Predictions of a model fitted to DFT for possibly hypothetical materials (not simulated directly):

At the ML-r²SCAN level, a VB2 contact to InP(001) shows a γ_int of 1.50 J m-2.

According to ML-r²SCAN, PtGa2 on SiGe(110) has a γ_int of 0.77 J m-2.